A fitted model's guesses for real and hypothetical materials (not simulated directly)

Formula	Symmetry	Functional	Remark	Result
CuPd(110) on YB6(111) (calcium hexaboride structure)	-	ML-r2SCAN+rVV10	this method failed a lab check	work of separation 2.65 J/m²
film of ZrTe₃(001) on AgInS₂(103), coincidence cell 3	-	ML-r2SCAN+rVV10 with HSE06 band edges	this method failed a lab check	electron barrier 0.64 eV
cesium strontium tin oxide (Cs₂SrSnO₃)	P2₁/m	ML-DFT-r2SCAN	-	static dielectric constant 10.8
amorphous Sb10Si4Se54Te32	-	an ML model of a learned potential	-	density 4.91 g/cm³